Crystal & Space group & Method & sub-gap reflectivity R \\
\hline
C$_{2}$H$_{5}$MgN$_{3}$O$_{5}$Se & No. 2 & ML-DFT-HSE06 & 0.0527 \\
Mg$_{5}$S$_{4}$Se & No. 156 & ML-r2SCAN and r2SCAN+rVV10 & 0.108 \\
Rb$_{2}$SrTe$_{2}$O$_{8}$ & No. 166 & ML-DFT-HSE06 & 0.0588 \\
Sr$_{4}$As$_{2}$O$_{7}$ & No. 12 & ML-DFT-HSE06 & 0.088 \\